Machine-learning estimates, not calculations

ML-predicted r²SCAN+rVV10 predicts that a TaB (001)/SrAgP (10-10) stack (remark: this method failed a lab check: work of separation) has a work of separation of 1.89 J/m². ML-predicted r²SCAN+rVV10 predicts that a WSi2 (101)/As (0001) stack has a work of separation of 1.06 J/m². ML-predicted r²SCAN+rVV10 gives I4/m Ti5Te4(100) on R-3m Ba3V2O8(0001) (remark: this method failed a lab check: work of separation) a work of separation of 0.23 J/m². ML-predicted r²SCAN+rVV10 predicts that P63/mmc Mg(10-11) on P-3m1 AgScSe2(10-10) (remark: this method failed a lab check: work of separation) has a work of separation of 1.29 J/m². ML-predicted r²SCAN+rVV10 gives a CuSe2 (010)/PtS (110) stack (remark: this method failed a lab check: work of separation) a work of separation of 1.16 J/m². ML-predicted r²SCAN+rVV10 predicts that a Cr3C2 (100)/MnAs (10-10) stack has a work of separation of 2.8 J/m². ML-predicted r²SCAN+rVV10 gives P63/mmc Zr(0001) on Pm-3n V3Si(100) a work of separation of 4.12 J/m². ML-predicted r²SCAN+rVV10 gives a Nb (111)/Bi2Ir2O7 (111) stack a work of separation of 4.02 J/m². ML-predicted r²SCAN+rVV10 predicts that a Fe3Al2Si4 (021)/TbMg (110) stack has a work of separation of 2.69 J/m². ML-predicted r²SCAN+rVV10 gives a β-W (110)/SrWO4 (101) stack (remark: this method failed a lab check: work of separation) a work of separation of 1.27 J/m². ML-predicted r²SCAN+rVV10 gives a RbTmO2 (0001)/BAs (111)B stack a work of separation of 0.52 J/m². ML-predicted r²SCAN+rVV10 gives a Ba2ZrS4 (001)/Cs2TeBr6 (100) stack a work of separation of 0.18 J/m². ML-predicted r²SCAN+rVV10 predicts that a HfRu (110)/ThTe (100) stack has a work of separation of 3.42 J/m². ML-predicted r²SCAN+rVV10 gives a Mo3Si (110)/MgPd (100) stack a work of separation of 3.88 J/m². ML-predicted r²SCAN+rVV10 gives a TiRe (100)/LaAsTe (101) stack (remark: this method failed a lab check: work of separation) a work of separation of 2.04 J/m². ML-predicted r²SCAN+rVV10 gives a LuIr2 (100)/perovskite CaSnO3 (100) stack (remark: this method failed a lab check: work of separation) a work of separation of 2.53 J/m².